Within ML-r2SCAN, intermetallic Y$_2$NiZn$_5$ (#63) is found to have a shear modulus G of 29.7 GPa.